Learned estimates of DFT results (not calculations).

With ML-r2SCAN, we obtain for the Nb-Os-Zn-Ni compound Nb5Os10ZnNi4 (#83) (remark: probably metallic, and in good metals electrons carry most of the heat) a lower limit of lattice thermal conductivity of 1.10 W/(m K).

With ML-r2SCAN+U, we obtain for CoCa2SiO6 (#14) a lower limit of lattice thermal conductivity of 2.27 W/(m K).

Calculations on NiCaGeN (#129) with ML-r2SCAN (remark: probably metallic, and in good metals electrons carry most of the heat) yield a lower limit of lattice thermal conductivity of 1.15 W/(m K).

With ML-r2SCAN, we obtain for Bi2SeS2 (#11) a lower limit of lattice thermal conductivity of 0.324 W/(m K).